Estimated by a model fitted to DFT

Task: estimate the ML-estimated r²SCAN+rVV10 result for Zr<sub>5</sub>Te<sub>4</sub> (100) on AlInN<sub>2</sub> (100) [wurtzite (11-20)] (remark: this method failed a lab check: work of separation).
Answer: interfacial work of separation 0.69 J/m2

Q: What does ML-estimated r²SCAN+rVV10 give for CoSn<sub>2</sub> (110) on LuIr<sub>2</sub> (111)?
A: The interfacial work of separation is 3.3 J/m2.

Task: estimate the ML-estimated r²SCAN+rVV10 result for YbSi<sub>2</sub> (11-20) on PdGe (011).
Answer: interfacial work of separation 1.72 J/m2

Q: What does ML-estimated r²SCAN+rVV10 give for Cr<sub>5</sub>B<sub>3</sub> (112) on AuSn (0001)?
A: The interfacial work of separation is 3.31 J/m2.